ML estimates

[ML-DFT (r2SCAN)] NiCu3 (P63/mmc): plasma energy ħω_p = 5.9 eV
[ML-r²SCAN+U+rVV10] RbPo2Br6Cl2 (P-6m2): plasma energy ħω_p = 1.8 eV
[ML-DFT (r2SCAN)] Pt3PdSr2Sb4 (P-4m2): plasma energy ħω_p = 4.2 eV
[ML-r²SCAN+rVV10] Co2Pr2I (P63/mmc): plasma energy ħω_p = 2.2 eV
[ML-r²SCAN, from the Fermi surface] Nb2OF4 (Im-3m): average plasma frequency = 1.9 eV
[ML-DFT (r2SCAN)] Pt2ZnHf (P4/mmm): plasma energy ħω_p = 5.8 eV
[ML-DFT (r2SCAN)] Sn2Rh3Sb (P-62m): plasma energy ħω_p = 4.6 eV
[ML-DFT (r2SCAN)] TiLa2N3 (C2/c): plasma energy ħω_p = 1.9 eV
[ML-DFT (r2SCAN)] HfCoAl2 (Cmcm): plasma energy ħω_p = 3.8 eV
[ML-DFT (r2SCAN)] Pt5CuPd4 (P4/mmm): plasma energy ħω_p = 6.3 eV
[ML-DFT (r2SCAN)] RhMnHf2 (P4/mmm): plasma energy ħω_p = 3.4 eV
[ML-DFT (r2SCAN)] Y5Mg5AlIn2Au2 (P4/mmm): plasma energy ħω_p = 3.1 eV